Estimates for ideal, clean interfaces

1. P63/mmc Ta3AlC2(0001) on I41/a CaZnF4(001): estimated r2SCAN+rVV10 (remark: this method failed a lab check: work of separation) work of separation per unit area 1.5 J/m²
2. CuTe(001) [Pmmn] on top of LuNbO₄(110) [C2/c]: estimated r2SCAN+rVV10 (remark: this method failed a lab check: work of separation) work of separation per unit area 0.4 J/m²
3. K(111) [Im3̄m] on top of MoSe₂(0001) [P6₃/mmc]: estimated r2SCAN+rVV10 (remark: this method failed a lab check: work of separation) work of separation per unit area 0.6 J/m²
4. Zr₂Si(101) [I4/mcm] on top of Ru(101̄0) [P6₃/mmc]: estimated r2SCAN+rVV10 work of separation per unit area 5.2 J/m²